These calculated values have been blurred a little, so none is exact

## monoclinic HfO2 (P21/c), single Hf vacancy adjacent to the Li_i defect
approximate HSE06 results
remark: the host may rearrange around v_Hf–Li_i(+1)
ε(+1/-1) measured down from the conduction band edge: 4.2 eV